- amorphous Ta59Al23W18 oxide: ML-r²SCAN+rVV10 (remark: a learned potential made the glass) elastic modulus (E) 75 GPa
- a-Ge21Sb61S18 (at.%): ML-r²SCAN+rVV10 (remark: a learned potential made the glass) elastic modulus (E) 34.0 GPa
- a-Ca0.73Al0.27O0.6N0.35: ML-r²SCAN+rVV10 (remark: a learned potential made the glass) elastic modulus (E) 85 GPa
- a-Ge17Si20Te31Se32 (at.%): ML-r²SCAN+rVV10 (remark: a learned potential made the glass) elastic modulus (E) 17.4 GPa
- amorphous Sn66As25K9 oxide: ML-r²SCAN+rVV10 (remark: a learned potential made the glass) elastic modulus (E) 88 GPa
- Fe63Y13B24 metallic glass (at.%): ML-r²SCAN (remark: a learned potential made the glass; the modulus is about 15% above a fully relaxed glass's) elastic modulus (E) 129 GPa
- a-Al2O3–La2O3–Ta2O5–HfO2 (51.9 mol% Al2O3, 20.4 mol% La2O3, 13 mol% Ta2O5, 14.8 mol% HfO2): ML-r²SCAN+rVV10 (remark: a learned potential made the glass) elastic modulus (E) 115 GPa
- a-Y0.76Hf0.24O1.18N0.29: ML-r²SCAN+rVV10 (remark: a learned potential made the glass) elastic modulus (E) 116 GPa
- Zr82Ti12B6 metallic glass (at.%): ML-r²SCAN (remark: a learned potential made the glass; the modulus is about 15% above a fully relaxed glass's) elastic modulus (E) 68 GPa
- a-Al2O3–ZrO2–Nb2O5 (50.8 mol% Al2O3, 46.2 mol% ZrO2, 3.1 mol% Nb2O5): ML-r²SCAN+rVV10 (remark: a learned potential made the glass) elastic modulus (E) 147 GPa
- a-SiO2–CaO–Sc2O3 (55.9 mol% SiO2, 36.6 mol% CaO, 7.5 mol% Sc2O3): ML-r²SCAN+rVV10 (remark: a learned potential made the glass) elastic modulus (E) 77 GPa
- a-SnO2–Ga2O3–ZnO (61.7 mol% SnO2, 14.3 mol% Ga2O3, 24 mol% ZnO): ML-r²SCAN+rVV10 (remark: a learned potential made the glass) elastic modulus (E) 123 GPa
- amorphous Si88Zn7Zr5 oxide: ML-r²SCAN+rVV10 (remark: a learned potential made the glass) elastic modulus (E) 64 GPa
- amorphous Hf25Si55Se20: ML-r²SCAN+rVV10 (remark: a learned potential made the glass) elastic modulus (E) 86 GPa
- amorphous Si51Ca44Hf5 oxynitride with 23% N: ML-r²SCAN+rVV10 (remark: a learned potential made the glass) elastic modulus (E) 93 GPa
- a-La2O3–PbO–Al2O3 (35.9 mol% La2O3, 43.8 mol% PbO, 20.3 mol% Al2O3): ML-r²SCAN+rVV10 (remark: a learned potential made the glass) elastic modulus (E) 60 GPa
- a-Si0.7Sr0.3O0.42N0.85: ML-r²SCAN+rVV10 (remark: a learned potential made the glass) elastic modulus (E) 119 GPa
- a-TiO2–In2O3–SiO2 (80.2 mol% TiO2, 16.3 mol% In2O3, 3.5 mol% SiO2): ML-r²SCAN+rVV10 (remark: a learned potential made the glass) elastic modulus (E) 117 GPa
- a-SiO2–Al2O3–B2O3 (61.1 mol% SiO2, 20.8 mol% Al2O3, 18.1 mol% B2O3): ML-r²SCAN+rVV10 (remark: a learned potential made the glass) elastic modulus (E) 64 GPa
- a-Ta2O5–La2O3 (74 mol% Ta2O5, 26 mol% La2O3): ML-r²SCAN+rVV10 (remark: a learned potential made the glass) elastic modulus (E) 86 GPa
- a-In2O3–Ta2O5–HfO2 (78.1 mol% In2O3, 12.4 mol% Ta2O5, 9.5 mol% HfO2): ML-r²SCAN+rVV10 (remark: a learned potential made the glass) elastic modulus (E) 108 GPa
- a-Si0.73Ca0.27O1.01N0.48: ML-r²SCAN+rVV10 (remark: a learned potential made the glass) elastic modulus (E) 103 GPa
- amorphous Cu76Si19P5 oxide: ML-r²SCAN+rVV10 (remark: a learned potential made the glass) elastic modulus (E) 70 GPa
- amorphous P66Hf27Si7 oxynitride with 61% N: ML-r²SCAN+rVV10 (remark: a learned potential made the glass) elastic modulus (E) 143 GPa
- a-Si26B2Te72 (at.%): ML-r²SCAN+rVV10 (remark: a learned potential made the glass) elastic modulus (E) 16.3 GPa
- amorphous Hf93P7 oxide: ML-r²SCAN+rVV10 (remark: a learned potential made the glass) elastic modulus (E) 141 GPa
- amorphous W66B21N13: ML-r²SCAN (remark: a learned potential made the glass; the modulus is about 15% above a fully relaxed glass's) elastic modulus (E) 265 GPa
- a-Ag53Mg24Te23 (at.%): ML-r²SCAN+rVV10 (remark: a learned potential made the glass) elastic modulus (E) 48.7 GPa
- amorphous H29Si28N31C12 at 2.212 g/cm³: ML-r²SCAN+rVV10 (remark: a learned potential made the glass) elastic modulus (E) 126 GPa
- a-SnO2–MgO–SiO2 (56 mol% SnO2, 30 mol% MgO, 14 mol% SiO2): ML-r²SCAN+rVV10 (remark: a learned potential made the glass) elastic modulus (E) 120 GPa
- Y57Ti8B35 metallic glass (at.%): ML-r²SCAN (remark: a learned potential made the glass; the modulus is about 15% above a fully relaxed glass's) elastic modulus (E) 57 GPa
- a-In2O3–SnO2–Al2O3–ZnO (30.9 mol% In2O3, 46 mol% SnO2, 12.9 mol% Al2O3, 10.1 mol% ZnO): ML-r²SCAN+rVV10 (remark: a learned potential made the glass) elastic modulus (E) 119 GPa